Estimates for ideal, clean interfaces

compound & functional & remark & work per unit area to separate the interface into two free surfaces [J/m²] \\
\hline
BiOF(001) (P4/nmm) on a LaAlO3(01-12) (R-3c) substrate & ML-r2SCAN+rVV10 & - & 0.87 \\
Mo3Al2C(110) (P4132) on a ThTe(110) (Pm-3m) substrate & ML-r2SCAN+rVV10 & - & 2.5 \\
Au(100) (Fm-3m) on a ZrCoBi(110) (F-43m) substrate & ML-r2SCAN+rVV10 & this method failed a lab check: work of separation & 2.36 \\
Fd-3m LiZn(100) on F-43m NbRuSb(100) & ML-r2SCAN+rVV10 & this method failed a lab check: work of separation & 2.1 \\
ScGe(001) (Cmcm) on a CoSb3(110) (Im-3) substrate & ML-r2SCAN+rVV10 & this method failed a lab check: work of separation & 1.75 \\
I4/m Zr5Te4(100) on Pnnm Ti2Se(010) & ML-r2SCAN+rVV10 & - & 1.16 \\
Ac(111) (Fm-3m) on a Ti8C5(0001) (R-3m) substrate & ML-r2SCAN+rVV10 & - & 2.99 \\
NbRu(101) (P4/mmm) on a Sr2Si(010) (Pnma) substrate & ML-r2SCAN+rVV10 & this method failed a lab check: work of separation & 2.34 \\
Mo3Si(110) (Pm-3n) on an AgCuS(010) (Cmcm) substrate & ML-r2SCAN+rVV10 & this method failed a lab check: work of separation & 3.16 \\
Sc2C(01-11) (P-3m1) on a Hf2Ge(101) (I4/mcm) substrate & ML-r2SCAN+rVV10 & - & 2.56 \\
Al(111) (Fm-3m) on an Al5C3N(0001) (P63/mmc) substrate & ML-r2SCAN+rVV10 & this method failed a lab check: work of separation & 0.93 \\
P43212 Y2Ge2O7(100) on Fd-3m Ge(111) & ML-r2SCAN+rVV10 & - & 1.29 \\